The following values are all machine-learning estimates of the named functional's results, rather than calculations or measurements. Some random noise has been added.

Modelling W occupying one Mo site immediately neighbouring an empty Se lattice site in monolayer MoSe2 with ML-estimated HSE06, one finds that the pair binding energy (energy of the isolated neutral defects minus that of the neutral pair) is 0.4 eV.
Note that the ML-estimated HSE06 binding energy (separated minus paired, all defects neutral) for a single Ba atom replacing Si immediately neighbouring the Hf_Ge substitutional defect in SiGe (F-43m) is 2.5 eV.
ML-estimated HSE06 | interstitial B directly beside Pd at an interstitial site in HfO2 (Pca21) | binding energy (neutral pair relative to its separate neutral parts, positive if bound) | 1.35 eV
With the ML-estimated HSE06 functional, the pair stabilization energy (energy saved by combining two neutral defects into a neutral complex) for an extra Pt atom between lattice sites paired with interstitial Nb at nearest-neighbour distance in CeO2 works out to 0.4 eV.
In this work, the binding energy for the 1NN complex of Bi at a site normally held by S with interstitial Pd in ZnS (F-43m) (remark: all defects neutral) at the ML-estimated HSE06 level is 2.9 eV.
If you need the neutral binding energy (referenced to the two isolated neutral defects, positive if pairing is favoured) for O occupying one N site and Ta at an interstitial site in adjacent positions in the Si3N4 (P63/m) lattice, ML-estimated HSE06 gives about -0.1 eV.
ML-estimated HSE06 | a vacant site bordered by one Al in substitutional positions in silicon with one Cu atom in an interstitial position attached | capture energy (drop in energy on adding one neutral interstitial to the neutral cluster) | 3.18 eV
Question: For substitutional Bi on the O site and substitutional Cl on the O site on neighbouring sites in rutile GeO2 (remark: all defects neutral), what is the pair binding energy in ML-estimated HSE06? Answer: 0.8 eV.
Modelling Cl at an interstitial site added to a vacant site bordered by two Sb in substitutional positions in silicon (remark: all defects neutral) with ML-estimated HSE06, one finds that the binding energy of the added interstitial is about 3.43 eV.
Within ML-estimated HSE06, the neutral-state binding energy for hafnon, HfSiO4 containing interstitial Zr and an interstitial W atom as nearest neighbours comes to 1.33 eV.
With exchange and correlation described by ML-estimated HSE06, the pairing energy (isolated neutral defects minus neutral pair, positive if bound) for a pair of adjacent defects in SiGe (F-43m) comprising a single La atom replacing Ge and Ba substituting for Ge is 1.2 eV.
For the nearest-neighbour configuration of one S atom in an interstitial position and S occupying one O site in HfO2 (Pca21), the pair binding energy (energy of the isolated neutral defects minus that of the neutral pair) at the ML-estimated HSE06 level of theory is about 0.33 eV.
For reference, the ML-estimated HSE06 binding energy (cost of moving the two defects far apart, all species neutral) for Ag at a site normally held by Si directly beside the Cu-on-Si substitution in SiGe is about 0.6 eV.
Modelling an extra Au atom between lattice sites at the interface of V3Ge on Si(001) (remark: an idealized interface) with ML-estimated r2SCAN, one finds that the dopant segregation energy (best interface site relative to the semiconductor interior, negative if the interface is preferred) is -3.11 eV.
Our ML-estimated HSE06 estimate of the interstitial trapping energy (energy before capture minus energy after, neutral charge states throughout) for Hf at an interstitial site attached to a dopant-vacancy complex of composition AsV in silicon is 3.4 eV.
